Approximate values from a learned model for possibly hypothetical materials (not first-principles results).

ML-r²SCAN gives RhGeS [#29] an electronic permittivity of 19.7.
ML-HSE06 predicts that Ba7TiN6 [Pbcn] has an electronic permittivity of 6.33.